Approximate values from a learned model (not simulated directly).

Calculations on amorphous Ge14As50S36 with ML-r²SCAN+D3 (remark: a learned potential made the glass) yield a formation energy of 0.0 eV/atom.
Calculations on Ta6Be4V4Zn2O31 (I-4m2, tetragonal) with ML-r2SCAN yield an electronic permittivity of 4.9.
With ML-r2SCAN, we obtain for CaCu3O4(111) surface (Pm-3n, cubic) (from the bulk band edges) an ionization energy of 4.6 eV.
With ML-r2SCAN, we obtain for Ac3ZrN4(01-15) surface (R-3m, rhombohedral) a work function of 2.1 eV.
With ML-r2SCAN, we obtain for CdBeO2 (I-42d) (remark: without LO-TO splitting) a top optical phonon of 729 cm-1.
With ML-r2SCAN, we obtain for Sc4AgInIr2 (Ibam, orthorhombic) a shear modulus of 40 GPa.
Calculations on Ca4La2MgF16 (P2_1, monoclinic) with ML-r2SCAN yield a bulk modulus of 82 GPa.
With ML-r²SCAN with HSE06 band edges, we obtain for NiAs on Ga2AsP(110) (remark: this method failed a lab check) an electron barrier of 1.1 eV.
With ML-r2SCAN, we obtain for MnMoClF11 (Pmmn, orthorhombic) a bulk modulus of 12 GPa.
With ML-r²SCAN+rVV10, we obtain for amorphous As4Se96 (remark: a learned potential made the glass) a density of 4.2 g/cm³.
With ML-DD-RSH-CAM with spin-orbit coupling, we obtain for K3RbZn10P8 (Cc) a predicted band gap of 1.5 eV.
With an ML model of the study of adsorption in HSE06 (starting from r²SCAN's structures), we obtain for the (001) surface of TiSbS3 (Pnma) an adsorption energy of H by HSE06 of 0.6 eV.
Calculations on Ba2Ge3TiO10 (P21) (carriers: electrons) with ML-HSE06 with spin-orbit coupling where it matters, over all directions yield a mean electron mass of 2.2 m_e.
With ML-r2SCAN, we obtain for RuAl3 (P4_2/mnm, tetragonal) a mean electron mass of 0.7 m_e.
Calculations on Cs2MgMnBr6 (Fm-3m, cubic) with ML-r²SCAN+U+rVV10 yield a mean electron mass of 0.6 m_e.
Calculations on V_N migration in ordered Ga0.125Al0.875N (Cm, monoclinic) (ion charge: -3, path: the easiest) with ML-r²SCAN on a learned potential's paths yield a migration barrier of 3.1 eV.
With ML-r2SCAN, we obtain for Sc3TeS2 (Pnna, orthorhombic) a phonon-limited resistivity at 300 K of 95 μΩ cm.
With ML-r²SCAN+rVV10 with HSE06 band edges, we obtain for a cubic CdSe(110)/RbSmO2(0001) junction (remark: 4f levels left out) a valence offset (film less substrate) of -1.3 eV.
With ML-r²SCAN on a learned potential's paths, we obtain for F migration by the vacancy mechanism in K2SrNb6F18 (R-3) (charge: -1, path: the easiest) a migration barrier of 0.6 eV.
Calculations on amorphous Pt20Se80 (at.%) with ML-r²SCAN+D3 (remark: a learned potential made the glass) yield a formation energy of -0.2 eV/atom.
Calculations on the (100) surface of V3Co20B6 (Fm-3m) with ML-r2SCAN yield a work function of 4.5 eV.
Calculations on amorphous (HfO2)0.56(WO3)0.44 with ML-r²SCAN+rVV10 (remark: a learned potential made the glass) yield a formation energy of -3.0 eV/atom.
Calculations on Ge0.96875Sn0.03125/GaAs on In0.375Al0.625As(001) with ML-HSE06 with spin–orbit coupling (remark: this method failed a lab check) yield a hole barrier from the first layer into the second of 0.5 eV.
Calculations on the (001) surface of Ta2CuSn2 (C2/m) with ML-r²SCAN+rVV10 yield a work function of 4.7 eV.